amorphous Ta66Si34 oxide by ML-DFT (r2SCAN) (remark: a learned potential made the glass) → ε_s 11.5
Al₃NaCs₂F₁₂ (R3̄m) by ML-DFT (r2SCAN) → static dielectric constant κ 6.8